Estimated by a model fitted to DFT

Compound & Space group & Case & Method & Result \\
\hline
monoclinic HfO$_{2}$ & - & F$_\text{i}$-Cu$_\text{Hf}$ complex & ML-predicted HSE06 hybrid DFT & pairing energy for Cu$_\text{Hf}$′ + F$_\text{i}^{×}$ → (Cu$_\text{Hf}$-F$_\text{i}$)′ (energy released on pairing) 1.36 eV \\
β-Si3N4 & P63/m & Nb on Si's site next to interstitial O & ML-HSE06 hybrid DFT & pairing energy for Nb$_\text{Si}$′ + O$_\text{i}$′′ → (Nb$_\text{Si}$-O$_\text{i}$)′′′ (energy released on pairing) 0.11 eV \\
MgO & Fm-3m & Ag on Mg's site next to Ge on Mg's site & ML-HSE06 hybrid DFT & pairing energy for Ag$_\text{Mg}$′ + Ge$_\text{Mg}^{••}$ → (Ag$_\text{Mg}$-Ge$_\text{Mg}$)$^{•}$ (energy released on pairing) 1.07 eV \\
CdTe (cadmium telluride) & - & F$_\text{i}$-As$_\text{Te}$ complex & ML-HSE06 hybrid DFT & pairing energy for As$_\text{Te}$′ + F$_\text{i}^{•}$ → (As$_\text{Te}$-F$_\text{i}$)$^{×}$ (energy released on pairing) 0.72 eV \\
alpha-quartz GeO$_{2}$ & No. 152 & Zr$_\text{Ge}$-In$_\text{Ge}$ complex & ML-HSE06 hybrid DFT & pairing energy for Fermi level at the host's own trapped hole's level (energy released on pairing) 0.25 eV \\
α-Al$_{2}$O$_{3}$ & - & Li$_\text{i}$-Cl$_\text{i}$ complex & ML-HSE06 hybrid DFT & pairing energy for Fermi level at the conduction band minimum (energy released on pairing) 0.59 eV \\
monoclinic ZrO$_{2}$ & - & Be$_\text{i}$-Sr$_\text{Zr}$ complex & ML-HSE06 hybrid DFT & pairing energy for Sr$_\text{Zr}^{×}$ + Be$_\text{i}^{••}$ → (Sr$_\text{Zr}$-Be$_\text{i}$)$^{••}$ (energy released on pairing) 0.34 eV \\
InGaZnO$_{4}$ (indium gallium zinc oxide) & No. 10 & Zr$_\text{Zn}$-Ta$_\text{Ga}$ complex, ordered arrangement of the alloy atoms & ML-estimated HSE06 hybrid DFT & pairing energy for Ta$_\text{Ga}^{••}$ + Zr$_\text{Zn}^{••}$ + 2 e⁻ → (Ta$_\text{Ga}$-Zr$_\text{Zn}$)$^{••}$ (energy released on pairing) -0.65 eV \\
cubic Sc2O3 & Ia-3 & N on O's site next to W on Sc's site & surrogate HSE06 hybrid DFT & pairing energy for N$_\text{O}$′ + W$_\text{Sc}^{••}$ → (N$_\text{O}$-W$_\text{Sc}$)$^{•}$ (energy released on pairing) 1.67 eV \\
CuAu-type InGaAs$_{2}$ & - & V$_\text{In}$-Ta$_\text{In}$ complex, ordered arrangement of the alloy atoms & surrogate HSE06 hybrid DFT & pairing energy for Ta$_\text{In}^{••}$ + V$_\text{In}$′ → (Ta$_\text{In}$-V$_\text{In}$)$^{•}$ (energy released on pairing) 0.79 eV \\
HfZrO4 & Pc & Al on Zr's site next to a vacancy of O, an ordered alloy & ML-predicted HSE06 hybrid DFT & pairing energy for neutral pair from neutral constituents (energy released on pairing) 3.53 eV \\
Si & - & Te$_\text{Si}$-Pd$_\text{Si}$ complex & estimated HSE06 hybrid DFT & pairing energy for Pd$_\text{Si}^{×}$ + Te$_\text{Si}^{••}$ → (Pd$_\text{Si}$-Te$_\text{Si}$)$^{••}$ (energy released on pairing) 0.85 eV \\
InP (indium phosphide) & - & O$_\text{i}$-As$_\text{P}$ complex & ML-HSE06 hybrid DFT & pairing energy for As$_\text{P}^{×}$ + O$_\text{i}^{×}$ → (As$_\text{P}$-O$_\text{i}$)$^{×}$ (energy released on pairing) 0.06 eV \\
alpha-quartz SiO$_{2}$ & - & defect pair of interstitial vanadium and N replacing O & estimated HSE06 hybrid DFT & pairing energy for Fermi level at the conduction band minimum (energy released on pairing) -0.3 eV \\
4H-SiC & No. 186 & Na$_\text{i}$-Ba$_\text{C}$ complex & surrogate HSE06 hybrid DFT & pairing energy for Ba$_\text{C}^{••}$ + Na$_\text{i}^{•}$ → (Ba$_\text{C}$-Na$_\text{i}$)$^{•••}$ (energy released on pairing) -0.18 eV \\
BN & F-43m & O on N's site next to Zr on B's site & surrogate HSE06 hybrid DFT & pairing energy for Fermi level at the valence band maximum (energy released on pairing) -0.19 eV \\
cuprite (Cu$_{2}$O) & - & Sr$_\text{Cu}$-Hf$_\text{Cu}$ complex & surrogate HSE06 hybrid DFT & pairing energy for Fermi level at the valence band maximum (energy released on pairing) -0.18 eV \\
2H-WSe$_{2}$ & - & P$_\text{Se}$-N$_\text{Se}$ complex & ML-predicted HSE06 hybrid DFT & pairing energy for N$_\text{Se}^{×}$ + P$_\text{Se}^{×}$ → (N$_\text{Se}$-P$_\text{Se}$)$^{×}$ (energy released on pairing) 0.37 eV \\
ZnSe (zinc selenide) & - & V$_\text{Se}$-As$_\text{Zn}$ complex & surrogate HSE06 hybrid DFT & pairing energy for Fermi level at the valence band maximum (energy released on pairing) -0.51 eV \\
GaP (gallium phosphide) & - & F$_\text{P}$-Ag$_\text{Ga}$ complex & surrogate HSE06 hybrid DFT & pairing energy for Fermi level at the conduction band minimum (energy released on pairing) 0.55 eV \\
bixbyite In2O3 & Ia-3 & Ga on In's site next to interstitial N & ML-predicted HSE06 hybrid DFT & pairing energy for Ga$_\text{In}^{×}$ + N$_\text{i}$′ → (Ga$_\text{In}$-N$_\text{i}$)′ (energy released on pairing) 0.28 eV \\
2H-WS2 & P63/mmc & Re on W's site next to interstitial N & ML-HSE06 hybrid DFT & pairing energy for neutral pair from neutral constituents (energy released on pairing) 1.1 eV \\
CaF2 & Fm-3m & C on Ca's site next to Mg on Ca's site & estimated HSE06 hybrid DFT & pairing energy for C$_\text{Ca}$′′ + Mg$_\text{Ca}^{×}$ → (C$_\text{Ca}$-Mg$_\text{Ca}$)′′ (energy released on pairing) 0.54 eV \\
zinc-blende AlAs & F-43m & F on As's site next to Ti on Al's site & ML-HSE06 hybrid DFT & pairing energy for Fermi level in the middle of the gap (energy released on pairing) 1.01 eV \\
ZnO (zinc oxide) & - & Li$_\text{i}$-Fe$_\text{i}$ complex & ML-estimated HSE06 hybrid DFT & pairing energy for Fermi level at the valence band maximum (energy released on pairing) -1.11 eV \\
rutile TiO$_{2}$ & - & N$_\text{O}$-Ga$_\text{Ti}$ complex & estimated HSE06 hybrid DFT & pairing energy for Fermi level at the host's own trapped hole's level (energy released on pairing) 0.6 eV \\
Ge & - & Li$_\text{i}$-C$_\text{i}$ complex & estimated HSE06 hybrid DFT & pairing energy for neutral pair from neutral constituents (energy released on pairing) 1.03 eV \\
rutile SnO$_{2}$ & - & Ni$_\text{i}$-Sr$_\text{Sn}$ complex & ML-predicted HSE06 hybrid DFT & pairing energy for Sr$_\text{Sn}$′′ + Ni$_\text{i}^{••}$ → (Sr$_\text{Sn}$-Ni$_\text{i}$)$^{×}$ (energy released on pairing) 2.39 eV \\
cubic diamond (C) & - & Li$_\text{i}$-Mg$_\text{C}$ complex & estimated HSE06 hybrid DFT & pairing energy for Fermi level in the middle of the gap (energy released on pairing) 3.98 eV \\
GaAs (gallium arsenide) & - & H$_\text{i}$-Y$_\text{Ga}$ complex & ML-predicted HSE06 hybrid DFT & pairing energy for neutral pair from neutral constituents (energy released on pairing) 0.3 eV \\
AlN (aluminum nitride) & - & Cl$_\text{i}$-B$_\text{Al}$ complex & surrogate HSE06 hybrid DFT & pairing energy for B$_\text{Al}^{×}$ + Cl$_\text{i}^{•}$ → (B$_\text{Al}$-Cl$_\text{i}$)$^{•}$ (energy released on pairing) 1.33 eV \\
zinc-blende ZnS & F-43m & Sc on Zn's site next to Ta on Zn's site & ML-estimated HSE06 hybrid DFT & pairing energy for Sc$_\text{Zn}^{•}$ + Ta$_\text{Zn}^{•}$ → (Sc$_\text{Zn}$-Ta$_\text{Zn}$)$^{••}$ (energy released on pairing) -0.27 eV \\